Estimated by a model fitted to DFT

When a MoP(10-10) [P-6m2]/SnO2(110) [P4_2/mnm] stack is calculated with estimated r²SCAN+rVV10 (remark: this method failed a lab check: work of separation), the work of separation is 1.9 J/m².
When an Au(110) [Fm-3m]/Cu3Al(001) [Pmmn] stack is calculated with estimated r²SCAN+rVV10, the work of separation is 3.04 J/m².
We ran estimated r²SCAN+rVV10 on I41/amd HfSiO4(100) on P63/mmc TlInS2(0001) and found that its work of separation is 0.3 J/m².
When Ir(001) on FeSi-type CoSi(001) is calculated with estimated r²SCAN+rVV10 (remark: this method has passed no lab check, and failed one on pairs that react), the work of separation is 4.66 J/m².
When a ZrN(100) [Fm-3m]/Rb2P3(001) [Fmmm] stack is calculated with estimated r²SCAN+rVV10 (remark: this method failed a lab check: work of separation), the work of separation is 0.3 J/m².
When C2/m As2Te3(201) on F-43m TaRuSb(110) is calculated with estimated r²SCAN+rVV10, the work of separation is 1.65 J/m².
We ran estimated r²SCAN+rVV10 on a Cr3C2(101) [Pnma]/ZnGeP2(101) [I-42d] stack (remark: this method failed a lab check: work of separation) and found that its work of separation is 2.53 J/m².
When a Ni2Ge(001) [Pnma]/TiB(001) [Pnma] stack is calculated with estimated r²SCAN+rVV10, the work of separation is 4.73 J/m².
When a Cr5B3(112) [I4/mcm]/Mo2N(100) [I4_1/amd] stack is calculated with estimated r²SCAN+rVV10, the work of separation is 4.39 J/m².
We ran estimated r²SCAN+rVV10 on a LuIr2(111) [Fd-3m]/Ti2O3(0001) [R-3c] stack and found that its work of separation is 3.72 J/m².
When a BaMoO3(110) [Pm-3m]/Pt2Si(101) [I4/mmm] stack is calculated with estimated r²SCAN+rVV10, the work of separation is 1.24 J/m².
We ran estimated r²SCAN+rVV10 on a V2C(010) [Pbcn]/Al2TiO5(010) [Cmcm] stack (remark: this method failed a lab check: work of separation) and found that its work of separation is 2.06 J/m².
We ran estimated r²SCAN+rVV10 on RuAl(110) on orthorhombic perovskite-type YAlO3(010) (remark: this method failed a lab check: a work of adhesion's change between two substrates) and found that its work of separation is 2.36 J/m².
We ran estimated r²SCAN+rVV10 on a NbC(100) [Fm-3m]/Pd3S(111) [Cmcm] stack and found that its work of separation is 2.76 J/m².
We ran estimated r²SCAN+rVV10 on a FeCo(110) [Pm-3m]/Nb3S4(10-10) [P6_3/m] stack and found that its work of separation is 2.06 J/m².
When a La(100) [Fm-3m]/PtGe(011) [Pnma] stack is calculated with estimated r²SCAN+rVV10, the work of separation is 2.96 J/m².